Surrogate-model predictions

estimated r2SCAN run on HfO2, S_O bound to a nearest-neighbour O vacancy with charge -2, monoclinic finished: diffusion barrier = 3.35 eV
ML-HSE06 run on 3C-SiC, W atom occupying a Si site next to a vacant C site (remark: shallow levels aren't counted) finished: energy of the +2/+1 transition above the valence band top = 0.95 eV